Output of a DFT surrogate for possibly hypothetical materials:

## OsOCl₄ (I4/m)
ML-r2SCAN+rVV10 results
distance to the next valence band of its spin: 0.012 eV

## MnMo₃O₈ (C2)
ML-r2SCAN+U results
distance to the next valence band of its spin: 0.124 eV

## Cs2PbNiBr6 (Fm-3m)
ML-r2SCAN+U+rVV10 results
distance to the next valence band of its spin: 0.270 eV

## Fr2Sr3Al6Fe4Cl38 (C2/c)
ML-r2SCAN+U+rVV10 results
distance to the next valence band of its spin: 0.002 eV

## AlCoF₆ (P3̄1c)
ML-r2SCAN+U results
distance to the next valence band of its spin: 0.001 eV

## Li₅Co₄MnO₁₀ (Cm)
ML-r2SCAN+U results
distance to the next valence band of its spin: 0.117 eV

## LiRbMnCl₄ (P2₁/m)
ML-r2SCAN+U+rVV10 results
distance to the next valence band of its spin: 0.023 eV

## NiMn3O8 (C2/m)
ML-r2SCAN+U results
distance to the next valence band of its spin: 0.136 eV

## Ti₂CoVO₆ (R3̄)
ML-r2SCAN+U results
distance to the next valence band of its spin: 0.031 eV

## Na₈Ru₃AuSe₂O₁₆ (P1̄)
ML-DFT (r2SCAN) results
distance to the next valence band of its spin: 0.066 eV

## KBa3IrO6 (P3m1)
ML-DFT (r2SCAN) results
distance to the next valence band of its spin: 0.015 eV

## Mn₂CoTa₆O₁₈ (C2/m)
ML-r2SCAN+U results
distance to the next valence band of its spin: 0.040 eV